Estimated by a model fitted to DFT

Ni(111) on SiO2(001) (α-cristobalite structure) by ML-estimated r2SCAN+rVV10 (remark: this method failed a lab check: a work of adhesion's change between two substrates) -> ideal work of separation 1.92 J m-2
LaGa2(10-11) [P6/mmm] with a Sr3SnO(110) [Pm-3m] overlayer by ML-estimated r2SCAN+rVV10 -> ideal work of separation 0.86 J m-2
Ca3SnO(110) [Pm-3m] with a PrMg(110) [Pm-3m] overlayer by ML-estimated r2SCAN+rVV10 (remark: this method failed a lab check: work of separation) -> ideal work of separation 0.96 J m-2
Ti(0001)/CaWO4(112) interface by ML-estimated r2SCAN+rVV10 (remark: this method failed a lab check: a work of adhesion's change between two substrates) -> ideal work of separation 2.32 J m-2
MoSe2(0001) [P6_3/mmc] with a Ti(0001) [P6_3/mmc] overlayer by ML-estimated r2SCAN+rVV10 (remark: this method failed a lab check: work of separation) -> ideal work of separation 1.85 J m-2
P-6m2 LiPd(10-10) on P21/m Bi2In4S9(100) by ML-estimated r2SCAN+rVV10 (remark: this method failed a lab check: work of separation) -> ideal work of separation 1.16 J m-2
Ba2ZnBi2(110) [Ibam] with a RbI(110) [Fm-3m] overlayer by ML-estimated r2SCAN+rVV10 -> ideal work of separation 0.47 J m-2
NaHF2(11-20) [R-3m] with an YIr2(110) [Fd-3m] overlayer by ML-estimated r2SCAN+rVV10 (remark: this method failed a lab check: work of separation) -> ideal work of separation 1.11 J m-2
AlInN2(100) [Pmc2_1] [wurtzite (11-20)] with a SnO2(100) [P4_2/mnm] overlayer by ML-estimated r2SCAN+rVV10 -> ideal work of separation 2.49 J m-2
Bi2In4S9(001) [P2_1/m] with a Sr2TiO4(001) [I4/mmm] overlayer by ML-estimated r2SCAN+rVV10 -> ideal work of separation 0.85 J m-2
Fddd TiGe2(111) on R-3m B(01-12) by ML-estimated r2SCAN+rVV10 (remark: this method failed a lab check: work of separation) -> ideal work of separation 2.69 J m-2
I4/mmm Sr2ZnN2(001) on F-43m ZnSe(110) by ML-estimated r2SCAN+rVV10 -> ideal work of separation 0.85 J m-2
Ti(10-10) [P6_3/mmc] with a Co(100) [Fm-3m] overlayer by ML-estimated r2SCAN+rVV10 -> ideal work of separation 5.43 J m-2
Sr3P4(100) [Fdd2] with a ThRh3(100) [Pm-3m] overlayer by ML-estimated r2SCAN+rVV10 (remark: this method failed a lab check: work of separation) -> ideal work of separation 4.33 J m-2
CuRhO2(01-12) [R-3m] with a Cd(0001) [P6_3/mmc] overlayer by ML-estimated r2SCAN+rVV10 (remark: this method failed a lab check: work of separation) -> ideal work of separation 1.38 J m-2
MgPSe3(0001) [R-3] with a Nb3Te(111) [Pm-3n] overlayer by ML-estimated r2SCAN+rVV10 (remark: this method failed a lab check: work of separation) -> ideal work of separation 2.14 J m-2